Properties predicted by machine learning for possibly hypothetical materials

With ML-r2SCAN+rVV10, we obtain for Ga8P8H3Cl3 [I-4] an electron effective mass m* of 0.36 m0.
With ML-r2SCAN+U, we obtain for K2CoBr2F2 [C2/m] an electron effective mass m* of 25.0 m0.
Calculations on Cs4Rb4Cl2O3 [C2/m] with ML-r2SCAN+rVV10 yield an electron effective mass m* of 0.43 m0.
Calculations on sodium bisulfide [P21/m] with ML-r2SCAN+rVV10 yield an electron effective mass m* of 0.39 m0.